Estimated by a model fitted to DFT

WS2(0001) with a SmRh(111) overlayer
functional: ML-predicted r2SCAN+rVV10
remark: this method failed a lab check: work of separation
interface separation energy: 1.3 J/m^2

Ta(111) with an Al(110) overlayer
functional: ML-predicted r2SCAN+rVV10
interface separation energy: 4.54 J/m^2